Machine-learning estimates, not calculations

formula  space group  system  theory  result
wurtzite GaN  -  1NN complex of Al occupying one Ga site with one Cl atom in place of a host N atom  ML-estimated HSE06  energy lowering upon pairing, Al_Ga(0) + Cl_N(+2) → Al_Ga–Cl_N(+2) 0 eV
α-quartz SiO2  -  nearest-neighbor pair of O substituting for Si and Al substituting for Si  ML-HSE06  fixed-charge binding energy for Al_Si(-1) + O_Si(-2) → Al_Si–O_Si(-3) -1.14 eV
theta-Al2O3  C2/m  Si on O's site next to Y on Al's site  estimated HSE06  binding energy (positive if they attract) (Si_O(+1) + Y_Al(0) → Si_O–Y_Al(+1)) 0.71 eV
monoclinic HfO2  -  Mg on Hf's site next to interstitial Mn  ML-predicted HSE06  energy gain upon Mg_Hf(-2) + Mn_i(+4) → Mg_Hf–Mn_i(+2) 3.23 eV
zinc-blende SiGe  -  Ag-on-Si substitution next to B on the Si sublattice, an ordered alloy  ML-estimated HSE06  binding energy for E_F pinned at the valence band's top 0.42 eV
Cu2O  Pn-3m  P_O substitution beside In replacing a Cu atom  ML-predicted HSE06  complex binding energy with E_F at the conduction band's bottom 0.13 eV
wurtzite AlN  P63mc  nearest-neighbour configuration of N substituting for Al and interstitial C  estimated HSE06  stabilization energy of the pair in N_Al(+1) + C_i(+1) → N_Al–C_i(+2) 3.88 eV
zinc-blende AlAs  F-43m  1NN complex of a single Ta atom replacing Al with the C-on-As substitution  ML-HSE06  binding energy (Fermi level at the valence band's top) 0.88 eV
zinc-blende GaAs  -  nearest-neighbor pair of Nb on the Ga site and a C atom occupying an As site  estimated HSE06  pair binding energy at total charge -1 0.08 eV
baddeleyite (ZrO2)  -  extra, interstitial sodium atom beside a Ge_Zr substitution  surrogate HSE06  defect-pair binding energy for Ge_Zr(-2) + Na_i(+1) → Ge_Zr–Na_i(-1) 0.82 eV
3C-SiC  -  one Na atom in place of a host Si atom and the Be-on-Si substitution on neighbouring sites  ML-predicted HSE06  binding energy for E_F pinned at the conduction band's bottom -1.13 eV
diamond cubic Si  -  Be at an interstitial site paired with Pd at a site normally held by Si at nearest-neighbour distance  ML-predicted HSE06  binding energy evaluated at mid-gap 1.17 eV
diamond-cubic Ge  Fd-3m  Cl interstitial and the Ga-on-Ge substitution side by side  ML-predicted HSE06  complex binding energy with E_F at the valence band's top 0.68 eV
monoclinic Ga2O3  -  complex of strontium on the gallium site and a missing oxygen atom  ML-estimated HSE06  binding energy of the pair in charge state +1 1.77 eV
β-Si3N4  -  substitutional phosphorus on the nitrogen sublattice beside carbon on the silicon site  estimated HSE06  association energy for C_Si(-1) + P_N(0) → C_Si–P_N(-1) 2.4 eV
bulk hexagonal BN  -  substitutional chlorine on the nitrogen sublattice paired with oxygen at a nitrogen site  ML-predicted HSE06  energy lowering upon pairing, Cl_N(-1) + O_N(0) → Cl_N–O_N(-1) 1.85 eV
bixbyite Y2O3  -  nearest-neighbor pair of Zr replacing an Y atom and a Zn_Y substitution  ML-estimated HSE06  defect-pair binding energy for Zn_Y(-1) + Zr_Y(-1) → Zn_Y–Zr_Y(-2) 0.7 eV
rutile TiO2  P42/mnm  Mo_Ti substitution paired with a Fe_i interstitial  estimated HSE06  energy released by the reaction Mo_Ti(0) + Fe_i(+1) → Mo_Ti–Fe_i(+1) 0.2 eV